Machine-learning estimates, not calculations

- monoclinic hafnia, defect pair of a N interstitial and Hf-site Ag (Nᵢ–Ag_Hf): surrogate HSE06 complex binding energy (Ag_Hf⁻ + Nᵢ³⁺ → (Ag_Hf-Nᵢ)²⁺, positive if bound) 2.19 eV